Surrogate-model predictions

{"compound": "monoclinic HfO₂", "system": "Nb-Nb pair (NbHf–NbHf)", "method": "ML-predicted HSE06 hybrid DFT", "Eb (isolated defects minus complex) for Nb_{Hf}⁻ + Nb_{Hf}⁰ -> (Nb_{Hf}–Nb_{Hf})⁻ [eV]": 0.2}